Surrogate-model predictions for materials that may not exist (not calculations):

Tl2SeO3 (space group Pban) | ML-r2SCAN+rVV10 | estimated smallest same-k valence-to-conduction gap with SOC: 2.78 eV
C18H15N3O (space group P2_1) | ML-HSE06 | estimated smallest same-k valence-to-conduction gap with SOC: 3.78 eV
KBaO2 (space group P-1) | ML-HSE06 | estimated smallest same-k valence-to-conduction gap with SOC: 3.93 eV
BaRaCu4Sn2S8 (space group I4/mmm) | ML-r2SCAN | estimated smallest same-k valence-to-conduction gap with SOC: 0.92 eV
Na2TlSb (space group P2_1/m) | ML-r2SCAN+rVV10 | estimated smallest same-k valence-to-conduction gap with SOC: 0.46 eV
weberite calcium pyroantimonate | ML-GW (G0W0@r2SCAN) | estimated smallest same-k valence-to-conduction gap with SOC: 4.88 eV
Li2CaEuCl6 (space group R3) | ML-HSE06 | estimated smallest same-k valence-to-conduction gap with SOC: 3.64 eV
Ca4Ta2O9 (space group P4_3) | ML-HSE06 | estimated smallest same-k valence-to-conduction gap with SOC: 5.65 eV
Pt3As2S8 (space group P-3m1) | ML-HSE06 | estimated smallest same-k valence-to-conduction gap with SOC: 2.17 eV
HgAuCl4 (space group P-1) | ML-r2SCAN+rVV10 | estimated smallest same-k valence-to-conduction gap with SOC: 1.22 eV
EuLa2(S3O8)(SO3)2 (space group C2/c) | ML-HSE06 | estimated smallest same-k valence-to-conduction gap with SOC: 2.73 eV
SrCuN (space group Pnma) | ML-HSE06 | estimated smallest same-k valence-to-conduction gap with SOC: 1.08 eV
hafnium pyrovanadate (space group R-3m) | ML-r2SCAN | estimated smallest same-k valence-to-conduction gap with SOC: 3.05 eV
CdAlSbO5 (space group C2/c) | ML-r2SCAN | estimated smallest same-k valence-to-conduction gap with SOC: 2.73 eV
Cs2SnH6 (space group Fm-3m) | ML-r2SCAN | estimated smallest same-k valence-to-conduction gap with SOC: 2.44 eV
ordered W0.25Mo0.75Se2 (space group P-6m2) | ML-r2SCAN+rVV10 | estimated smallest same-k valence-to-conduction gap with SOC: 1.07 eV
FrNaCdSe2 (space group I-4m2) | ML-HSE06 | estimated smallest same-k valence-to-conduction gap with SOC: 2.00 eV
Cs2CaTa6Cl18 (space group R-3) | ML-HSE06 | estimated smallest same-k valence-to-conduction gap with SOC: 1.88 eV
Tl5Nb2O4Br9 (space group Immm) | ML-HSE06 | estimated smallest same-k valence-to-conduction gap with SOC: 2.75 eV
LaRhS2 (space group P2_1/c) | ML-GW (G0W0@r2SCAN) | estimated smallest same-k valence-to-conduction gap with SOC: 0.99 eV
Ba2Na3MnAg3Te6 (space group Pmc2_1) | ML-r2SCAN+rVV10 | estimated smallest same-k valence-to-conduction gap with SOC: 1.26 eV
Sr3Er3GaSe9 (space group P-1) | ML-HSE06 (remark: 4f levels left out) | estimated smallest same-k valence-to-conduction gap with SOC: 2.34 eV
Bi3InSe6 (space group Cmc2_1) | ML-r2SCAN+rVV10 | estimated smallest same-k valence-to-conduction gap with SOC: 0.73 eV
Ba3Zn6Si4UO20 (space group P1) | ML-HSE06 | estimated smallest same-k valence-to-conduction gap with SOC: 3.93 eV